Estimates, from a fitted model

Columns: ML-estimated bulk modulus [GPa]; ML-estimated average volume per atom [Å³]; ML-estimated formation enthalpy per atom [eV/atom]
RhZn3 128 13.89 -0.36
Mg3Sb1.4925Bi0.4975Te0.002S0.008 41.3 26.5 -0.46
Sr3AsN 55 26.0 -1.07
PtF2 106 13.64 -1.22
ZnAl2H8 [P42nm] 17.2 12.15 -0.03
Fe0.9Ba0.1 95 14.80 0.06
C2Ir [Pnnm] 281 10.12 0.34
CdK2S2O6 37.5 15.63 -1.76